Values estimated by a neural network for possibly hypothetical materials (not calculations)

Q: What does ML-HSE give for KSnIO6 (space group P6322)?
A: The electronic permittivity is 2.80.

Task: estimate the ML-r²SCAN+rVV10 result for 1L SnS contacted by RhTe₂.
Answer: unrelaxed work of separation 0.40 J/m²

Q: What does ML-r²SCAN give for Ca₃Au₂O₆ (space group No. 139)?
A: The energy of formation is -1.81 eV/atom.

Q: What does ML-r²SCAN+U and PBEsol+U give for Ba₅Mo₂O₁₀ (space group No. 9)?
A: The electronic permittivity is 4.76.

Q: What does ML-r²SCAN give for a (101) slab of Al₁₅Sn₈O₂₈(SbO₄) (space group No. 1)?
A: The surface energy is 0.90 J/m2.

Task: estimate the ML-r²SCAN+rVV10 result for Fe₂S₃ (space group No. 109) (absolute temperature 300 K).
Answer: isotopically pure lattice thermal conductivity 3.7 W/(m K)

Task: estimate the ML-HSE result for Lu₂CdO₄ (space group No. 12).
Answer: electronic permittivity 3.92

Q: What does ML-r²SCAN give for ErGa2 on SiGe(110)?
A: The interface energy is 0.58 J/m².

Task: estimate the ML-r²SCAN result for AlWO₅ (space group No. 122).
Answer: mean linear thermal expansion at 300 K 4.7 ppm/K

Task: estimate the ML-HSE06 with spin–orbit coupling result for a ZnₓMg₁₋ₓS (x = 0.625)/Si₁₋ₓGeₓ (x = 0.03125) heterostructure, (001) orientation, at the in-plane lattice constant of Si (remark: this method failed a lab check).
Answer: hole barrier from the first layer into the second -1.64 eV

Task: estimate the ML-r²SCAN result for the interface between Pt₃Sn and ZnO(101̄0).
Answer: interface energy 1.05 J/m²

Task: estimate the ML-r²SCAN+rVV10 with HSE06 band edges result for tetragonal PdS(110)/cubic KCl(100).
Answer: valence offset (film less substrate) 1.50 eV

Q: What does ML-r²SCAN+rVV10 give for a-ZrNbOx (Zr:Nb = 54:46) (remark: a learned potential made the glass)?
A: The Young's modulus is 107 GPa.

Task: estimate the ML-r²SCAN result for Zr₂Pd₄ZnGe₃ (space group No. 115).
Answer: energy of formation -0.63 eV/atom

Q: What does ML-r²SCAN give for a-YSiAlBOx (Y:Si:Al:B = 27:25:24:24) (remark: a learned potential made the glass)?
A: The static dielectric constant is 8.5.

Q: What does ML-r²SCAN+rVV10 give for a neutral selenium-site vacancy in Sr₂Bi₂Se₅ (space group No. 62) (Se-rich conditions)?
A: The defect formation energy is 2.02 eV.

Task: estimate the ML-r²SCAN result for Nb₃BeZr₅ (space group No. 155).
Answer: estimated band gap 0.00 eV

Q: What does ML-r²SCAN with HSE06's shift give for a-Al-Zr-O-N (cation ratio Al:Zr = 78:22, N/(N+O) = 0.08) (remark: a learned potential made the glass; this method failed a lab check)?
A: The estimated Tauc gap is 4.83 eV.

Q: What does an ML model of the study of adsorption in HSE06 (starting from r²SCAN's structures) give for the TaFe₄In(100) surface (space group No. 216)?
A: The adsorption energy of H by HSE06 is -0.81 eV.

Task: estimate the ML-r²SCAN result for CsZnP (space group No. 129) (remark: without LO-TO splitting).
Answer: top optical phonon 284 cm-1

Task: estimate the ML-r²SCAN+rVV10 result for 1L Sb₂Te₃ contacted by CoSi₂(110).
Answer: unrelaxed work of separation 1.19 J/m²

Q: What does an ML model of a dielectric-dependent hybrid with spin–orbit coupling give for an AgNbO₃/KTaO₃ heterostructure, (001) orientation, at the in-plane lattice constant of PbSnO₃ (remark: this method failed a lab check)?
A: The electron barrier from the first layer into the second is 0.64 eV.

Task: estimate the ML-r²SCAN+rVV10 result for YbCl₂ (space group No. 164).
Answer: estimated band gap 0.64 eV

Q: What does ML-r²SCAN+rVV10 give for the cubic LaAlO₃(110)/β-DyH₂(111) interface (remark: this method failed a lab check)?
A: The work of separation is 1.66 J/m².